Estimates, from a fitted model

compound | ML-estimated E_g [electronvolts]
Ga₀.₉Hg₀.₂Sb₀.₈Te₀.₁ 0.54
Cd3AsBrO4 3.14
SbP₃Pb₂.₂₅Cd₀.₇₅O₁₂ 3.97
CoNi2P2Se8 1.13
ZnCuC4N4 4.34
Zn₀.₈₆S₀.₇Ga₀.₃P₀.₁₄ 2.34
Co₀.₇Ni₀.₃Cr₂O₄ 2.67
CaFe₁.₉₇Mg₀.₀₃O₄ 1.92
YAuRbS₃ 2.47
TiNa₂Cl₆ (Fm3̄m) 2.51
Li₀.₁Na₀.₉NiO₂ (R3̄m) 0.63
BaHgSe1.9S0.1 1.57
AlSnPSe 1.17
Bi₂Fe₃.₉₆Ga₀.₀₄O₉ 2.08
AgScS₂O₆ 4.26
Ba3W2N6 1.86
MgCu₂V₂O₇.₉₅H₀.₀₅ 2.09
Na₂SrGeSe₄ 2.72
Ga0.92Ce0.08SnTe 0.71
Tl₁.₉Ag₀.₁InGaSe₄ 1.66
EuCdGeSe0.2S3.8 2.52
Zn₂Ti₂Ba₅Cl₄O₉ 3.76
Fe₁₀Sc₁₂Sr₈O₄₁ 2.19
Rb₂P₂S₆ 2.88